Output of a DFT surrogate (not first-principles results).

Formula	Symmetry	System	Theory	Remark	Result
glassy Si30.8Sc4.6O56.9N7.8	-	-	ML-HSE06	a learned potential made the glass	estimated E_gap (incl. tail states) 4.84 eV
amorphous Fe61P33Hf6	-	-	ML-r2SCAN	a learned potential made the glass; the modulus is about 15% above a fully relaxed glass's	modulus of elasticity 152 GPa
LaTc–a-HfO2 interface, with 2 O/nm² at the interface	-	-	ML-r2SCAN	a learned potential made the glass; this method failed a lab check	effective work function 3.32 eV
β-AlIn0.25Ga0.75O3/β-(In0.125Ga0.875)2O3 interface, (001) orientation, at the in-plane lattice constant of β-Al0.25Ga1.75O3	-	-	an ML model of a dielectric-dependent hybrid + SOC	this method failed a lab check	VBO (β-AlIn0.25Ga0.75O3 − β-In0.25Ga1.75O3) -0.15 eV
BiTiS2	P3m1	-	ML-r²SCAN+rVV10	-	formation energy per atom -1.11 eV/atom
Sc2PtGa5	Pbam	-	ML-r2SCAN	-	plasma energy 4.60 eV
Bi2Rh4O9	C2/c	-	ML-r2SCAN	-	direction-averaged coefficient of linear thermal expansion (CLTE) at room temperature 5.8 ppm/K
Si3Sb4	Pnma	(110) slab	ML-r2SCAN	-	surface energy per unit area 0.44 J/m²
CdZn2S3	Cc	-	ML-r2SCAN	-	κL (avg., isotopically pure, 300 K, r2SCAN-BTE) 10.6 W/mK
La2CrRuO6	P21/c	-	ML-r²SCAN and r²SCAN+rVV10	-	static dielectric constant ε0 22.1
Sr0.5Pb0.5ZrO3/K0.5Na0.5TaO3 on PbZr0.25Sn0.75O3(001)	-	-	an ML model of a dielectric-dependent hybrid + SOC	this method failed a lab check	VBO (Sr0.5Pb0.5ZrO3 − K0.5Na0.5TaO3) 0.77 eV
P63/mmc MoSe2(0001) on P-3m1 La2O2S(0001)	-	-	ML-r²SCAN+rVV10	this method failed a lab check	interfacial work of separation 0.40 J/m²